Surrogate-model predictions

[surrogate HSE06] SiGe, ordered as zinc blende (the real alloy is random), Ru replacing a Ge atom paired with a Sb atom occupying a Si site: complex binding energy, Ru_Ge(0) + Sb_Si(+1) → Ru_Ge–Sb_Si(+1) = 0.51 eV
[surrogate HSE06] monoclinic HfO2, Al_Hf-B_Hf complex: binding energy evaluated at the conduction band's bottom = -0.07 eV
[ML-predicted HSE06] molybdenite (MoS2) (P63/mmc), Ti on Mo's site next to interstitial Na (remark: shallow levels aren't counted): ε(0/-1) above the valence band maximum = 0.23 eV
[ML-estimated HSE06] β-Ga2O3, substitutional Mg on the Ga sublattice paired with Ta in place of one Ga atom (remark: shallow levels aren't counted): transition level below conduction band (+1/0) = 0.39 eV
[ML-estimated HSE06] wurtzite AlN, one As atom in place of a host N atom with substitutional Zr on the Al site as its nearest neighbour: binding energy of the pair in charge state -1 = 0.69 eV
[ML-predicted HSE06] cubic diamond (C), nearest-neighbor pair of a phosphorus atom occupying a carbon site and lanthanum at a carbon site: binding energy of the pair in charge state +2 = -0.31 eV
[estimated HSE06] rhombohedral LaAlO3, complex of P on the La site and an extra, interstitial N atom: complex binding energy, P_La(+2) + N_i(+2) → P_La–N_i(+4) = 0.78 eV
[surrogate r2SCAN] zinc-blende BAs, 0 state of B-site Ca with an adjacent B vacancy: migration energy = 3.72 eV
[ML-HSE06] zinc-blende GaAs (F-43m), Sn occupying one Ga site and the Li_Ga substitutional defect side by side: binding energy (positive if they attract) (between neutral defects) = 1.64 eV
[ML-r2SCAN] Ge (Fd-3m), Sb(i), q = -1, diamond-cubic: migration barrier = 0.93 eV
[surrogate HSE06] Hf0.5Zr0.5O2 in hafnia's polar orthorhombic form, with Hf and Zr in alternate (001) planes, complex of In on the Zr site and K at a Zr site: energy gain upon In_Zr(-1) + K_Zr(+1) → In_Zr–K_Zr(0) = 0.61 eV
[surrogate HSE06] monoclinic ZrO2 (P21/c), substitutional C on the O site in the first coordination shell of an extra Na atom between lattice sites (remark: shallow levels aren't counted): (+7/+5) level measured from the valence band maximum = 2.29 eV
[estimated hybrid DFT (HSE06)] SiC (F-43m), vanadium migration by the interstitial mechanism, 3C, charge +4: migration barrier = 3.05 eV
[ML-HSE06] α-quartz SiO2, nearest-neighbor pair of a Li interstitial and Ge at a Si site: binding energy, neutral complex from neutral partners = 1.8 eV
[ML-HSE06] wurtzite GaN (P63mc), Sn on Ga's site next to interstitial Fe: binding energy (positive if they attract) (between neutral defects) = 0.06 eV
[estimated HSE06] rutile GeO2, As at a Ge site next to La at a Ge site (remark: shallow levels aren't counted): ε(+1/0) referenced to the valence band edge = 0.61 eV